A fitted model's guesses

With ML-r²SCAN+rVV10, we obtain for CaPtO$_{3}$(110)/CdP$_{2}$(010) (remark: this method failed a lab check) a work of separation per unit area of 2.0 J/m².